Surrogate-model predictions

ML-predicted r2SCAN+rVV10 run on tetragonal PtS (100)/trigonal HfS2 (0001) junction finished: ideal work of separation = 0.9 J/m²
ML-predicted r2SCAN+rVV10 run on P63/mmc Cr2AlC(0001) on Pm-3n Nb3Te(111) finished: ideal work of separation = 4.1 J/m²
ML-predicted r2SCAN+rVV10 run on orthorhombic Y3Ge5 (010)/cubic RuAl (111) junction finished: ideal work of separation = 4 J/m²
ML-predicted r2SCAN+rVV10 run on orthorhombic Ru2Si (010)/cubic C (100) junction (remark: this method failed a lab check: work of separation) finished: ideal work of separation = 4.4 J/m²
ML-predicted r2SCAN+rVV10 run on Cmce CoGe2(111) on Fddd RuAl2(111) (remark: this method failed a lab check: work of separation) finished: ideal work of separation = 2.6 J/m²
ML-predicted r2SCAN+rVV10 run on cubic TbHg (111)/hexagonal Ti2GaC (0001) junction finished: ideal work of separation = 3.1 J/m²
ML-predicted r2SCAN+rVV10 run on rhombohedral Pt2Te3 (0001)/B2 TmTl (111) junction finished: ideal work of separation = 1.7 J/m²
ML-predicted r2SCAN+rVV10 run on I41/a BaMoO4(112) on Pnma GdGaO3(100) finished: ideal work of separation = 1.4 J/m²
ML-predicted r2SCAN+rVV10 run on tetragonal CuAu (110)/monoclinic Ni3Sn4 (20-1) junction finished: ideal work of separation = 2.2 J/m²
ML-predicted r2SCAN+rVV10 run on cubic SrTiO3 (100)/matlockite-type BaHCl (001) junction finished: ideal work of separation = 0.4 J/m²
ML-predicted r2SCAN+rVV10 run on pyrite-type PdAs2 (100)/orthorhombic BiInO3 (100) junction (remark: this method failed a lab check: work of separation) finished: ideal work of separation = 1 J/m²
ML-predicted r2SCAN+rVV10 run on zabuyelite-type Li2CO3 (001) covered by CuAu (101) (remark: this method failed a lab check: a work of adhesion's change between two substrates) finished: ideal work of separation = 0.5 J/m²
ML-predicted r2SCAN+rVV10 run on molybdenum disilicide-type WSi2 (101) covered by Pb (001) (remark: this method has passed no lab check, and failed one on pairs that react) finished: ideal work of separation = 1.4 J/m²
ML-predicted r2SCAN+rVV10 run on cubic Laves phase ScNi2 (110)/cubic Mo3Ge (100) junction finished: ideal work of separation = 4.4 J/m²
ML-predicted r2SCAN+rVV10 run on P4/mmm TaRu(101) on P-3m1 NiTe2(0001) finished: ideal work of separation = 2.3 J/m²
ML-predicted r2SCAN+rVV10 run on NaCl-type ThSe (100)/cubic LaPd3 (100) junction finished: ideal work of separation = 2.8 J/m²
ML-predicted r2SCAN+rVV10 run on cubic Ca (111)/tetragonal PbTiO3 (100) junction (remark: this method failed a lab check: work of separation) finished: ideal work of separation = 2.4 J/m²
ML-predicted r2SCAN+rVV10 run on NaCl-type ErAs (100)/cubic BaNbO3 (100) junction finished: ideal work of separation = 2.2 J/m²
ML-predicted r2SCAN+rVV10 run on Fm-3m Co2FeAl(110) on Pmc21 ScAlN2(110) [wurtzite (10-10)] (remark: this method failed a lab check: work of separation) finished: ideal work of separation = 1.9 J/m²
ML-predicted r2SCAN+rVV10 run on NaCl-type HoAs (100)/tetragonal Nb5Te4 (110) junction finished: ideal work of separation = 0.7 J/m²
ML-predicted r2SCAN+rVV10 run on cubic SrTl (111)/trigonal Ti3O (0001) junction finished: ideal work of separation = 2.4 J/m²
ML-predicted r2SCAN+rVV10 run on zircon-type YVO4 (110) covered by Ca (111) (remark: this method failed a lab check: a work of adhesion's change between two substrates) finished: ideal work of separation = 1.4 J/m²
ML-predicted r2SCAN+rVV10 run on P4132 Ta3Al2C(110) on Fm-3m AgBr(110) (remark: this method failed a lab check: work of separation) finished: ideal work of separation = 1.7 J/m²
ML-predicted r2SCAN+rVV10 run on face-centered cubic Pb (111)/β-Ta2N (10-10) junction finished: ideal work of separation = 2.2 J/m²
ML-predicted r2SCAN+rVV10 run on rhombohedral Bi (0001)/AlB2-type ThNi2 (0001) junction finished: ideal work of separation = 1.9 J/m²
ML-predicted r2SCAN+rVV10 run on NaCl-type LuN (100)/trigonal BaMg2Sb2 (0001) junction finished: ideal work of separation = 1 J/m²
ML-predicted r2SCAN+rVV10 run on monoclinic Ta2Te3 (20-1)/rhombohedral RbYS2 (0001) junction (remark: this method failed a lab check: work of separation) finished: ideal work of separation = 0.3 J/m²
ML-predicted r2SCAN+rVV10 run on Pnnm CuSe2(010) on R3m KBrO3(11-20) (remark: this method failed a lab check: work of separation) finished: ideal work of separation = 0.3 J/m²
ML-predicted r2SCAN+rVV10 run on Cu3Au-type VIr3 (110)/B2 TmTl (110) junction finished: ideal work of separation = 4.3 J/m²
ML-predicted r2SCAN+rVV10 run on Pca21 HfO2(100) on P-3m1 Ge2As2Te5(0001) finished: ideal work of separation = 0.4 J/m²
ML-predicted r2SCAN+rVV10 run on Fm-3m Pt(110) on Pnma Sr2Sn(001) (remark: this method failed a lab check: work of separation) finished: ideal work of separation = 3 J/m²
ML-predicted r2SCAN+rVV10 run on monoclinic MoO2 (10-1)/L12 Ni3Si (110) junction finished: ideal work of separation = 2.3 J/m²